A fitted model's guesses (not calculations)

crystal & space group & case & method & remark & result \\
\hline
LiSiSe$_2$ & P2/m & native Se interstitial (Se$_{\mathrm{i}}$) & ML-HSE06 & further charges may be stable & trap level E$_t$ − E$_v$ (0/+1) 0.51 eV \\
Ba$_3$(BO$_3$)As & P6$_3$/mmc & Ge atom occupying an As lattice site (Ge$_{\mathrm{As}}$) & ML-r2SCAN with HSE06 band edges & further charges may be stable & trap level E$_t$ − E$_v$ (-1/0) 1.11 eV \\
TeO$_2$(110) (P4$_1$2$_1$2) on top of NiBr$_2$(0001) (R$\bar{3}$m) & - & - & ML-r2SCAN+rVV10 with HSE06 band edges & - & VBO (TeO$_2$ − NiBr$_2$) 0.92 eV \\
Mg3Sc4Se8 & C2/m & - & ML-HSE06 & - & estimated band-gap energy 0.00 eV \\
PbSnO$_3$/AgTaO$_3$ heterojunction (substrate: LaAlO$_3$(001)) & - & - & an ML model of a dielectric-dependent hybrid+SOC & this method failed a lab check & CBO (AgTaO$_3$ − PbSnO$_3$) 0.00 eV \\
R-3m BaSiF6(11-20) on P42/mnm GeO2(100), fit 2 & - & - & ML-r2SCAN+rVV10 with HSE06 band edges & - & VBO (BaSiF$_6$ − GeO$_2$) -1.51 eV \\
crystalline Ir$_3$Zn/a-ZrO$_2$, with 4.5 O/nm² at the interface & - & - & ML-r2SCAN & a learned potential made the glass; this method failed a lab check & effective work function of the metal on the dielectric 5.35 eV \\
CoAl(110) on SrF2(110) (fluorite structure) & - & - & ML-r2SCAN+rVV10 with HSE06 band edges & - & φ$_{Bn}$ 3.42 eV \\
AgBe3AlO5 & No. 160 & - & ML-r2SCAN & without LO-TO splitting & highest phonon wavenumber at q = 0 (without LO–TO splitting) 942 cm⁻¹ \\
amorphous Sb65Te18S17 & - & - & ML-r2SCAN with HSE06's shift & a learned potential made the glass; this method failed a lab check & estimated Tauc optical gap 0.38 eV \\
PbSn0.5Ti0.5O3/NaSbO3 on Ba0.5Sr0.5TiO3(001) & - & - & an ML model of a dielectric-dependent hybrid+SOC & this method failed a lab check & CBO (NaSbO$_3$ − PbSn$_{0.5}$Ti$_{0.5}$O$_3$) -1.69 eV \\
Sr$_2$NbFe$_2$BO$_9$ & Cmcm & - & ML-r2SCAN+U & - & heat of formation -2.66 eV atom⁻¹ \\
NaSnN & R3m & - & ML-r2SCAN and r2SCAN+rVV10 & - & static dielectric constant 11.9 \\
Mn3Cu3B2O9 & P-1 & - & ML-r2SCAN+U, with PBEsol+U's ε∞ & - & static dielectric constant 12.5 \\
ScIr$_6$As$_4$ & P$\bar{6}$m2 & (20$\bar{2}$1) slab & ML-RPBE & - & DFT (RPBE) adsorption energy for N* -0.18 eV \\
Ca2TaN3 & C2/c & (010) surface, from the bulk band edges & ML-HSE06 & - & IP 3.05 eV \\
Bi$_8$Se$_3$ & R$\bar{3}$m & (10$\bar{1}$1) slab & ML-r2SCAN+rVV10 & - & WF 4.30 eV \\
BaGe2PN5 & Pna21 & - & ML-r2SCAN+rVV10 & without LO-TO splitting & highest phonon wavenumber at q = 0 (without LO–TO splitting) 1103 cm⁻¹ \\
Al-Si-O glass (cation ratio Al:Si = 85:15) & - & - & ML-r2SCAN & a learned potential made the glass & static dielectric constant ε$_0$ 7.8 \\
Te-Sb-Se-Ti glass (31 at.% Sb, 21 at.% Se and 8 at.% Ti, balance Te) & - & - & ML-r2SCAN & a learned potential made the glass & static dielectric constant ε$_0$ 37.3 \\
FeTi$_2$O$_4$ & I4$_1$/a & neutral O monovacancy (V$_{\mathrm{O}}$), at the O-rich extreme & ML-r2SCAN+U & - & formation energy E$_f$ 5.92 eV \\
Si-B-Ge-Ba-O glass (cation ratio Si:B:Ge:Ba = 58:30:7:5) & - & - & ML-r2SCAN+rVV10 & a learned potential made the glass & ΔE$_{form}$ -2.78 eV atom⁻¹ \\
In$_8$PtTeTa$_6$O$_{32}$ & P1 & - & ML-r2SCAN & - & bulk elastic modulus 180 GPa \\
RbC$_6$HO$_4$Cl$_2$·2H$_2$O & P2$_1$/c & (011) slab, from the bulk band edges & ML-r2SCAN+rVV10 & - & IP 5.78 eV \\